# Surrogate-model predictions for materials that may not exist

## LiSr4Si4N8Cl (space group P21)
ML-r2SCAN results
longitudinal piezoelectric e constant maximised over direction: 0.2 C/m2

## Sr5(BO3)3Br (space group C222_1)
ML-r2SCAN results
longitudinal piezoelectric e constant maximised over direction: 0.3 C/m2

## Cs3SbSe4 (space group I-43m)
ML-r2SCAN results
longitudinal piezoelectric e constant maximised over direction: 0.3 C/m2

## CsInRh4S8 (space group F-43m)
ML-r2SCAN results
longitudinal piezoelectric e constant maximised over direction: 0.1 C/m2

## ZnGeTeO6 (space group P312)
ML-r2SCAN results
longitudinal piezoelectric e constant maximised over direction: 0.1 C/m2

## K2TaNbO6 (space group P4mm)
ML-r2SCAN results
longitudinal piezoelectric e constant maximised over direction: 3.1 C/m2

## Na2TaNbO6 (space group P4bm)
ML-r2SCAN results
longitudinal piezoelectric e constant maximised over direction: 3.7 C/m2

## CdZnSeS (space group R3m)
ML-r2SCAN results
longitudinal piezoelectric e constant maximised over direction: 0.2 C/m2

## CaAl4Se7 (space group Pc)
ML-r2SCAN+rVV10 and r2SCAN results
longitudinal piezoelectric e constant maximised over direction: 0.3 C/m2

## CaYFe2O8 (space group I-4)
ML-r2SCAN+U and HSE06 results
longitudinal piezoelectric e constant maximised over direction: 0.3 C/m2

## Sr3Lu4O9 (space group R3)
ML-r2SCAN results
longitudinal piezoelectric e constant maximised over direction: 0.5 C/m2

## PbB2O3F2 (space group P31m)
ML-r2SCAN and HSE06 results
longitudinal piezoelectric e constant maximised over direction: 1.8 C/m2